Machine-learning estimates, not calculations

When I4/mmm NbPd3(112) on P41212 TeO2(100) is calculated with estimated r²SCAN+rVV10 (remark: this method failed a lab check: work of separation), the work per unit area to separate the interface into two free surfaces is 2 J/m².
We ran estimated r²SCAN+rVV10 on Pm-3n W(100) on R-3m RbHoSe2(0001) (remark: this method failed a lab check: work of separation) and found that its work per unit area to separate the interface into two free surfaces is 0.39 J/m².
We ran estimated r²SCAN+rVV10 on Pm-3m RbCaF3(110) covered by Pnnm PtGe2(101) (remark: this method failed a lab check: work of separation) and found that its work per unit area to separate the interface into two free surfaces is 0.57 J/m².
We ran estimated r²SCAN+rVV10 on I4/m CsAgO(110) covered by R-3m Y2C(0001) (remark: this method failed a lab check: work of separation) and found that its work per unit area to separate the interface into two free surfaces is 2.62 J/m².
When I-4 BAsO4(100) covered by C2/m NbAs2(10-1) is calculated with estimated r²SCAN+rVV10 (remark: this method failed a lab check: work of separation), the work per unit area to separate the interface into two free surfaces is 0.39 J/m².
When P4_12_12 SiO2(101) covered by P6_3/mmc Re(0001) is calculated with estimated r²SCAN+rVV10 (remark: this method failed a lab check: work of separation), the work per unit area to separate the interface into two free surfaces is 2.62 J/m².
We ran estimated r²SCAN+rVV10 on Sr(001) on rutile-structured RuO2(110) (remark: this method has passed no lab check, and failed one on pairs that react) and found that its reversible work per unit area to separate the interface into two free surfaces is 3.22 J/m².
We ran estimated r²SCAN+rVV10 on R-3 ZnSnF6(01-12) covered by Pm-3m K3OI(110) and found that its work per unit area to separate the interface into two free surfaces is 0.54 J/m².